Machine-learning estimates, not calculations

tetragonal ZrS (001)/trigonal CaMg2N2 (0001) interface by estimated r2SCAN+rVV10 (remark: this method failed a lab check: work of separation) → work of separation 0.58 J m⁻²
tetragonal Sn (100)/tetragonal AuI (001) interface by estimated r2SCAN+rVV10 (remark: this method failed a lab check: work of separation) → work of separation 0.29 J m⁻²
Pnma ThSe2(100) on P4/nmm NaMgAs(001) by estimated r2SCAN+rVV10 → work of separation 0.35 J m⁻²
cubic Nb3Pt (110)/cubic KCl (110) interface by estimated r2SCAN+rVV10 (remark: this method failed a lab check: work of separation) → work of separation 0.75 J m⁻²
tetragonal AgInS2 (101)/cubic CsBr (110) interface by estimated r2SCAN+rVV10 → work of separation 0.37 J m⁻²
cubic Cu (111)/orthorhombic V2MoO8 (010) interface by estimated r2SCAN+rVV10 (remark: this method failed a lab check: work of separation) → work of separation 1.42 J m⁻²
rhombohedral NaTmS2 (10-14)/orthorhombic LiC (011) interface by estimated r2SCAN+rVV10 → work of separation 0.53 J m⁻²
R-3m PdCoO2(0001) on Fm-3m La(100) by estimated r2SCAN+rVV10 → work of separation 5.39 J m⁻²
cubic Ir2P (110)/cubic PdGa (110) interface by estimated r2SCAN+rVV10 → work of separation 3.17 J m⁻²
I41/amd Mo2N(001) on Pm-3m CsCl(110) by estimated r2SCAN+rVV10 (remark: this method failed a lab check: work of separation) → work of separation 0.55 J m⁻²
cubic Ag (100)/orthorhombic Pb2OClF (010) interface by estimated r2SCAN+rVV10 (remark: this method failed a lab check: work of separation) → work of separation 0.46 J m⁻²
cubic YPt3 (100)/tetragonal Ba2ZrO4 (110) interface by estimated r2SCAN+rVV10 (remark: this method failed a lab check: work of separation) → work of separation 1.4 J m⁻²